Predictions of a model fitted to DFT for known or invented materials (not calculations).

Hg2SiO4 (Fddd) / ML-r2SCAN / maximum polar-mode LO frequency ωLO: 1008 1/cm
CsNaZnRhF7 (P21) / ML-r2SCAN+U and HSE06 / maximum polar-mode LO frequency ωLO: 605 1/cm
WBa2O3F4 (Cc) / ML-r2SCAN / maximum polar-mode LO frequency ωLO: 962 1/cm
ZnDyFrTe3 (P2_1) / ML-r2SCAN and r2SCAN+rVV10 / maximum polar-mode LO frequency ωLO: 196 1/cm
CoSc2SiSe4O2 (Amm2) / ML-r2SCAN+U and HSE06 / maximum polar-mode LO frequency ωLO: 862 1/cm
Mo2GaNpO8 (P1) / ML-r2SCAN / maximum polar-mode LO frequency ωLO: 802 1/cm
KCoH3Sn3O6 (P6_322) / ML-r2SCAN+U and HSE06 / maximum polar-mode LO frequency ωLO: 3039 1/cm
InAcO3 (R3c) / ML-r2SCAN / maximum polar-mode LO frequency ωLO: 609 1/cm